According to ML-r2SCAN+rVV10, ZrSnSi2Se6 (space group #163) has an estimated bandgap energy of 1.06 eV.

At the ML-r2SCAN meta-GGA level, a (103)-oriented surface of lutetium beryllium oxide (Lu2BeO4) (space group #70) (from the bulk band edges) shows an ionization potential of 6.18 eV.

At the ML-r2SCAN+rVV10 with HSE06 band edges level, N at the S position in molybdenum sulfide selenide (space group #164) (growth conditions most conducive to defect formation) (remark: further charges may be stable) shows a ΔHf (EF = E_VBM + Eg/2) of 1.21 eV.

According to ML-r2SCAN on a learned potential's paths, migration of the Si interstitial in AgSiTe2 (space group #14) (ion charge: 2, path: the easiest) has an activation energy for migration of 0.55 eV.